{"compound": "EuCrO4", "space_group": "I4122, tetragonal", "method": "ML-r²SCAN+U", "remark": "probably metallic, and in good metals electrons carry most of the heat", "minimum lattice thermal conductivity [W/(m K)]": 1.0}
{"compound": "Ta6CoRu5", "space_group": "Cm, monoclinic", "method": "ML-r2SCAN meta-GGA", "remark": "probably metallic, and in good metals electrons carry most of the heat", "minimum lattice thermal conductivity [W/(m K)]": 0.9}
{"compound": "C3H3CsF2O3S", "space_group": "P21/c, monoclinic", "method": "ML-r²SCAN+rVV10", "minimum lattice thermal conductivity [W/(m K)]": 0.58}
{"compound": "L21 UNi2In", "method": "ML-r2SCAN meta-GGA", "remark": "probably metallic, and in good metals electrons carry most of the heat", "minimum lattice thermal conductivity [W/(m K)]": 0.66}
{"compound": "MnRh3O8", "space_group": "R-3m, rhombohedral", "method": "ML-r2SCAN meta-GGA", "remark": "probably metallic, and in good metals electrons carry most of the heat", "minimum lattice thermal conductivity [W/(m K)]": 1.2}
{"compound": "Nb2FeRuSn2", "space_group": "Pm, monoclinic", "method": "ML-r2SCAN meta-GGA", "minimum lattice thermal conductivity [W/(m K)]": 0.9}
{"compound": "Ca2Ge4As3Ir4W7", "space_group": "R3m, rhombohedral", "method": "ML-r2SCAN meta-GGA", "remark": "probably metallic, and in good metals electrons carry most of the heat", "minimum lattice thermal conductivity [W/(m K)]": 0.76}
{"compound": "YPt6Ga", "space_group": "P4/mmm, tetragonal", "method": "ML-r2SCAN meta-GGA", "remark": "probably metallic, and in good metals electrons carry most of the heat", "minimum lattice thermal conductivity [W/(m K)]": 0.70}
{"compound": "CuRe2O8", "space_group": "C2/m, monoclinic", "method": "ML-r²SCAN+U+rVV10", "minimum lattice thermal conductivity [W/(m K)]": 0.60}
{"compound": "Ho2Cu3P4", "space_group": "Ibam", "method": "ML-r2SCAN meta-GGA", "remark": "probably metallic, and in good metals electrons carry most of the heat", "minimum lattice thermal conductivity [W/(m K)]": 1.0}
{"compound": "Ca6La4Ti13SnPd8", "space_group": "Fmm2, orthorhombic", "method": "ML-r2SCAN meta-GGA", "remark": "probably metallic, and in good metals electrons carry most of the heat", "minimum lattice thermal conductivity [W/(m K)]": 0.61}
{"compound": "Ba3Zn2Cd9Cu", "space_group": "Cmm2, orthorhombic", "method": "ML-r2SCAN meta-GGA", "remark": "probably metallic, and in good metals electrons carry most of the heat", "minimum lattice thermal conductivity [W/(m K)]": 0.35}